Calculated results with some random noise added

| compound | symmetry | case | theory | ε(0/−) − E<sub>v</sub> [eV] |
|---|---|---|---|---|
| HfO<sub>4</sub>Zr | Pc, No. 7 | Al incorporated on the Hf sublattice complexed with Si incorporated on the Hf sublattice, an ordered alloy | approximate HSE06 hybrid DFT | 0.76 |